Machine-learning estimates, not calculations

## polar orthorhombic HfO2 (Pca21), complex formed by arsenic incorporated on the hafnium sublattice and interstitial vanadium
ML-estimated HSE results
binding energy (positive if they attract) (As_Hf(+1) + vanadium_i(+1) → As_Hf–vanadium_i(+2)): 1.07 eV